Crystal  Space group  System  Theory  Remark  Result
monolayer MoSi2N4 on IrO2(110)  -  -  ML-r2SCAN+rVV10  -  rigid work of separation 0.5 J/m^2
AlBaO4  C2221, No. 20  -  ML-r2SCAN meta-GGA  -  isotope-pure κ_ph at T = 300 K, averaged over directions (BTE, r2SCAN) 1.9 W/mK
Co8NiS8  Fm-3m, No. 225  (111) surface  ML-r2SCAN meta-GGA  -  work function Φ 4.9 eV
Ge45Sb17Te38 glass  -  -  ML-r2SCAN+rVV10  a learned potential made the glass  gravimetric density 5.6 g/cm³